Learned estimates of DFT results (not simulated directly).

Compound, Space group, Theory, Isochoric specific heat at 298 K [J/(g K)]
monoclinic MgO6Sr2Te, #4, ML-r2SCAN meta-GGA, 0.462